cubic PdTi₂O₄ [#227], neutral vacancy on the titanium sublattice, Ti-rich conditions; ML-r²SCAN+rVV10; formation energy 6.47 eV
tetragonal ZrSb₂ [#140], neutral vacancy on the antimony sublattice, Sb-rich conditions; ML-r2SCAN; formation energy 1.92 eV
Te2ZrO6 [P21], neutral O vacancy, O-rich; ML-r2SCAN; formation energy 3.05 eV
ZnTiO3 [P-1], neutral O vacancy, O-rich; ML-r2SCAN; formation energy 4.95 eV
monoclinic Sb₄As₃Se [#6], neutral vacancy on the selenium sublattice, Se-rich conditions; ML-r2SCAN; formation energy 1.06 eV
rhombohedral LiSr₃AuO₆ [#167], neutral vacancy on the strontium sublattice, Sr-rich conditions; ML-r2SCAN; formation energy 8.86 eV
tetragonal Ca₂La₇InCo₂N₂ [#119], neutral vacancy on the nitrogen sublattice, N-rich conditions; ML-r2SCAN; formation energy 3.49 eV
monoclinic La₂AlIrO₆ [#14], neutral vacancy on the aluminum sublattice, Al-rich conditions; ML-r2SCAN; formation energy 6.59 eV